{"formula": "YScTiMoRh15", "sg": "Cmmm", "case": "Rh migration by the vacancy mechanism, path: the easiest", "xc": "ML-r²SCAN on a learned potential's paths", "migration energy [eV]": 1.66}
{"formula": "NaO₁₃Pr₃Sn₄", "sg": "P1̄, #2", "xc": "ML-DD-r²SCANH", "remark": "4f levels left out", "estimated energy band gap [eV]": 5.09}
{"formula": "Ga₄O₉V₂", "sg": "C2/c, #15", "case": "(112̄) facet", "xc": "ML-r²SCAN+U", "ionization potential [eV]": 5.19}
{"formula": "GaPO₄(011̄2) (berlinite type)–Ir(001) interface", "xc": "ML-r²SCAN+rVV10 with HSE06 band edges", "barrier height ΦBn [eV]": 2.81}